formula & theory & remark & E$_{form}$ [eV atom⁻¹] \\
\hline
amorphous Si51Sc49 oxynitride with 18% N & ML-r2SCAN & a learned potential made the glass & -2.91 \\
amorphous Ti59Si33Al8 oxynitride with 8% N & ML-r2SCAN & a learned potential made the glass & -2.79 \\
amorphous Si47Te53 & ML-r2SCAN+D3 & a learned potential made the glass & 0.02 \\
amorphous Ga–Sb–Se (22 at.% Ga, 14 at.% Sb and 64 at.% Se) & ML-r2SCAN+D3 & a learned potential made the glass & -0.39 \\
amorphous Ti37Mo34Si29 oxynitride with 28% N & ML-r2SCAN & a learned potential made the glass & -2.19 \\
amorphous Al58Ta21Si21 oxide & ML-r2SCAN & a learned potential made the glass & -3.03 \\
amorphous AlLaSiO$_x$ (Al:La:Si = 45:35:20) & ML-r2SCAN & a learned potential made the glass & -3.34 \\
amorphous Ge26Sb16S58 & ML-r2SCAN+D3 & a learned potential made the glass & -0.22 \\
amorphous Ge–S (18 at.% Ge and 82 at.% S) & ML-r2SCAN+D3 & a learned potential made the glass & -0.11 \\
amorphous Ge–As–Te–Se (15 at.% Ge, 49 at.% As, 24 at.% Te and 12 at.% Se) & ML-r2SCAN+D3 & a learned potential made the glass & 0.07 \\
amorphous SiYO$_x$ (Si:Y = 53:47) & ML-r2SCAN & a learned potential made the glass & -3.34 \\
amorphous Si68Ta17Mg15 oxide & ML-r2SCAN & a learned potential made the glass & -2.91 \\
amorphous Si78Sr22 oxide & ML-r2SCAN & a learned potential made the glass & -3.01 \\
amorphous Al-Si-Sc-O-N (cation ratio Al:Si:Sc = 45:36:19, N/(N+O) = 0.23) & ML-r2SCAN & a learned potential made the glass & -2.68 \\
amorphous Si-La-O-N (cation ratio Si:La = 51:49, N/(N+O) = 0.11) & ML-r2SCAN & a learned potential made the glass & -3.14 \\
amorphous MgSiAlTaO$_x$ (Mg:Si:Al:Ta = 51:30:13:6) & ML-r2SCAN & a learned potential made the glass & -2.96 \\